compound	theory	remark	CBM of GaAs0.3125P0.6875 relative to In0.1875Al0.8125As [eV]
In0.1875Al0.8125As/GaAs0.3125P0.6875 heterostructure on a (001) GaAs substrate	ML-HSE06 + spin-orbit coupling	this method failed a lab check	0.02